Calculated results with some random noise added

With approximate hybrid DFT (HSE06), we obtain for the vacancy–H complex (Va_C–H_i) in 4H-SiC [P63mc, hexagonal] an Eb (Va_C^× + H_i′ → (Va_C–H_i)′, > 0 is attractive) of 1.62 eV.